# Properties predicted by machine learning for known or invented materials (not calculations)

Calculations on Ti₃Os₂Zn in P-3m1 with ML-r2SCAN yield a LSPR quality factor −ε′/ε″ (λ = 633 nm) of 0.00.

Calculations on Li2TiLa in F-43m with ML-r2SCAN yield a LSPR quality factor −ε′/ε″ (λ = 633 nm) of 0.34.

Calculations on Sc4Rh2Ge3 in P63/mmc with ML-r2SCAN yield a LSPR quality factor −ε′/ε″ (λ = 633 nm) of 0.00.

Calculations on Ca₆AuMg₅ in Cmmm with ML-r2SCAN yield a LSPR quality factor −ε′/ε″ (λ = 633 nm) of 0.72.

With ML-r2SCAN, we obtain for Zr₂Zn₂Sn in Pmmm a LSPR quality factor −ε′/ε″ (λ = 633 nm) of 0.00.

Calculations on ScNi₉In₂ in P3 with ML-r2SCAN yield a LSPR quality factor −ε′/ε″ (λ = 633 nm) of 0.49.

With ML-r2SCAN, we obtain for IrPdZnGa in P4mm a LSPR quality factor −ε′/ε″ (λ = 633 nm) of 0.18.

Calculations on HfCo₄In in F-43m with ML-r2SCAN yield a LSPR quality factor −ε′/ε″ (λ = 633 nm) of 0.14.

With ML-r2SCAN, we obtain for Sc₆Al₂InRu₃ in P4/mmm a LSPR quality factor −ε′/ε″ (λ = 633 nm) of 0.00.

Calculations on Sc₃SbSe₂ in C2/c with ML-r2SCAN yield a LSPR quality factor −ε′/ε″ (λ = 633 nm) of 0.00.

With ML-r2SCAN, we obtain for Sc₄Ni₃Rh in R-3m a LSPR quality factor −ε′/ε″ (λ = 633 nm) of 0.28.

Calculations on Co4Mg3 in R-3m with ML-r2SCAN yield a LSPR quality factor −ε′/ε″ (λ = 633 nm) of 0.49.

Calculations on Y₄MgAl₈Ga₆Ag in P-4m2 with ML-r2SCAN yield a LSPR quality factor −ε′/ε″ (λ = 633 nm) of 0.12.

Calculations on Zr₂Sc₁₅Ge₃N₁₄ in P6₃/mmc with ML-r2SCAN yield a LSPR quality factor −ε′/ε″ (λ = 633 nm) of 0.35.

Calculations on Zr₄Co₃Ni in Pmm2 with ML-r2SCAN yield a LSPR quality factor −ε′/ε″ (λ = 633 nm) of 0.05.

With ML-r2SCAN, we obtain for Ca2Au7In2 in C2/m a LSPR quality factor −ε′/ε″ (λ = 633 nm) of 0.97.